According to ML-r2SCAN, NiCrTi in Cmcm, No. 63 has a ρλ along the worst axis of 25 ×10⁻¹⁶ Ω m². At the ML-r²SCAN+rVV10 level, SiGeTe3 in P-31m (at 300 K) shows a median MFP of heat-carrying phonons of 34 nm.